Values estimated by a neural network for real and hypothetical materials (not calculations):

With ML-r2SCAN+rVV10, we obtain for a CoAl(110) coating on PbF2(111) (remark: this method failed a lab check) a work of separation of 0.8 J/m².
Calculations on a RuAl(110) coating on Zr-ended CaZrO3(010) with ML-r2SCAN+rVV10 (remark: this method failed a lab check) yield a work of separation of 1.6 J/m².